Machine-learning estimates, not calculations

| Formula | Method | Remark | Work of separation W_sep [J/m^2] |
|---|---|---|---|
| Zn(0001)–rutile-structured GeO2(101) interface | ML-r2SCAN+rVV10 | this method failed a lab check: a work of adhesion's change between two substrates | 1.03 |
| Pnma Ru2Si(001) on a P-4m2 Si3Ge(112) [diamond structure (110)] substrate | ML-r2SCAN+rVV10 | this method failed a lab check: work of separation | 3.83 |
| Pm-3m SmRh(110) on a P4/mmm NbIr(100) substrate | ML-r2SCAN+rVV10 | - | 3.82 |
| Pnma SrY2O4(001) on a P4/nmm LaOF(100) substrate | ML-r2SCAN+rVV10 | - | 0.99 |